Output of a DFT surrogate for known or invented materials (not calculations):

Q: What does ML-r2SCAN+rVV10 give for LaBi2 (space group C2/m)?
A: The unscreened Drude plasma energy is 2.75 eV.

Q: What does ML-DFT-r2SCAN give for CaCuGa2Al (space group I-4m2)?
A: The unscreened Drude plasma energy is 5.75 eV.

Task: estimate the ML-DFT-r2SCAN result for Mg2Pt4Si (space group P4/mmm).
Answer: unscreened Drude plasma energy 5.00 eV

Q: What does ML-DFT-r2SCAN give for ordered Hf0.75Zr0.1Ti0.15Sb (space group P312, #149)?
A: The unscreened Drude plasma energy is 2.87 eV.